compound  symmetry  case  functional  remark  result
SnCu2K2O4  C2/c, #15  substitutional zinc on the copper site (Zn_Cu), optimal growth conditions for forming the defect  ML-r²SCAN with HSE06 band edges  further charges may be stable  ΔHf (EF = E_VBM + Eg/2) 1.38 eV
Sn7Ti3O20  Cmmm, #65  substitutional zinc on the titanium site (Zn_Ti), optimal growth conditions for forming the defect  ML-r²SCAN with HSE06 band edges  further charges may be stable  ΔHf (EF = E_VBM + Eg/2) 1.92 eV
DyCu3S3  R-3  Cu on Dy's site, in the growth that favours it most  ML-r²SCAN+rVV10 with HSE06 band edges  further charges may be stable  ΔHf (EF = E_VBM + Eg/2) 0.09 eV
ordered Sn0.5Ge0.5O2  Cmmm, #65  substitutional arsenic on the germanium site (As_Ge)  an ML model of the study of a defect (r²SCAN, against HSE06's band edges, with one trapped carrier's self-interaction removed)  further charges may be stable  E_f(defect) at EF = (EV + EC)/2 for the most favorable chemical potentials -0.86 eV
La3GaO6  Cmc21  interstitial H, in the growth that favours it most  ML-r²SCAN with HSE06 band edges  further charges may be stable  ΔHf (EF = E_VBM + Eg/2) 0.69 eV
La2BeO4  I4/mmm  Eu on La's site, in the growth that favours it most  ML-r²SCAN with HSE06 band edges  further charges may be stable  ΔHf (EF = E_VBM + Eg/2) 0.14 eV
CuYTeS  P2_1/c, #14  substitutional nitrogen on the sulfur site (N_S), optimal growth conditions for forming the defect  ML-r²SCAN with HSE06 band edges  further charges may be stable  ΔHf (EF = E_VBM + Eg/2) 1.83 eV
Sn2SiSe4  P2_12_12_1, #19  substitutional arsenic on the selenium site (As_Se)  an ML model of the study of a defect (r²SCAN+rVV10, against HSE06's band edges)  further charges may be stable  E_f(defect) at EF = (EV + EC)/2 for the most favorable chemical potentials 0.47 eV
AlKSiS4  I-4, #82  substitutional sodium on the potassium site (Na_K), optimal growth conditions for forming the defect  ML-r²SCAN+rVV10 with HSE06 band edges  further charges may be stable  ΔHf (EF = E_VBM + Eg/2) 0.12 eV
ordered Mg0.5Zn0.5O  P3m1, #156  interstitial hydrogen (H_i), optimal growth conditions for forming the defect  ML-r²SCAN with HSE06 band edges  further charges may be stable  ΔHf (EF = E_VBM + Eg/2) 0.74 eV
C7H8O5  C2/c  N on O's site, in the growth that favours it most  ML-r²SCAN with HSE06 band edges  further charges may be stable  ΔHf (EF = E_VBM + Eg/2) 2.14 eV
Sn7TiO16  Immm, #71  substitutional antimony on the tin site (Sb_Sn), optimal growth conditions for forming the defect  ML-r²SCAN with HSE06 band edges  further charges may be stable  ΔHf (EF = E_VBM + Eg/2) -1.25 eV